Machine-learning estimates for known or invented materials (not simulated directly):

NiTa₂O₆ (space group R3), W_Ta, under the most favorable growth conditions for the defect
functional: ML-r²SCAN with HSE06 band edges
remark: further charges may be stable
formation energy (EF = Eg/2): -0.2 eV

Mg₂CdZn₂Te₅ (space group I4̄m2), F_Te, under the most favorable growth conditions for the defect
functional: ML-r²SCAN+rVV10 with HSE06 band edges
remark: further charges may be stable
formation energy (EF = Eg/2): 1.8 eV

Zn₂SnSiAs₄ (space group I4̄), Al_Sn, under the most favorable growth conditions for the defect
functional: ML-r²SCAN with HSE06 band edges
remark: further charges may be stable
formation energy (EF = Eg/2): -0.2 eV

O3La2 (space group P-3m1), interstitial O, in the growth that favours it most
functional: ML-r²SCAN+rVV10 with HSE06 band edges
remark: further charges may be stable
formation energy (EF = Eg/2): 0.4 eV

ZnS (space group F4̄3m), P_S, under the most favorable growth conditions for the defect
functional: ML-r²SCAN with HSE06 band edges
remark: further charges may be stable
formation energy (EF = Eg/2): 0.6 eV

Ca₃Ge₂As₄ (space group P2₁/c), P_As, under the most favorable growth conditions for the defect
functional: ML-r²SCAN with HSE06 band edges
remark: further charges may be stable
formation energy (EF = Eg/2): 0.0 eV

LiTh2GaB2N6 (space group P2/c), Mg on Li's site
functional: an ML model of the study of a defect (r²SCAN, against HSE06's band edges, with one trapped carrier's self-interaction removed)
remark: further charges may be stable
ΔHf of the defect at EF = E_VBM + Eg/2 in its most favorable growth limit: 0.0 eV

Ca2SiS4 (space group Pnma), P on Si's site, in the growth that favours it most
functional: ML-r²SCAN with HSE06 band edges
remark: further charges may be stable
formation energy (EF = Eg/2): 0.9 eV

LiCuO (space group I4/mmm), v_Cu, under the most favorable growth conditions for the defect
functional: ML-r²SCAN with HSE06 band edges
remark: further charges may be stable
formation energy (EF = Eg/2): 0.6 eV

C₄H₈N₄ (space group P2₁/c), O_N, under the most favorable growth conditions for the defect
functional: ML-r²SCAN with HSE06 band edges
remark: further charges may be stable
formation energy (EF = Eg/2): 1.7 eV

LaTaO4 (space group P21/c), interstitial H, in the growth that favours it most
functional: ML-r²SCAN with HSE06 band edges
remark: further charges may be stable
formation energy (EF = Eg/2): 0.1 eV

PbAs2O6 (space group P-31m), C on As's site
functional: an ML model of the study of a defect (r²SCAN+rVV10, against HSE06's band edges)
remark: further charges may be stable
ΔHf of the defect at EF = E_VBM + Eg/2 in its most favorable growth limit: 2.5 eV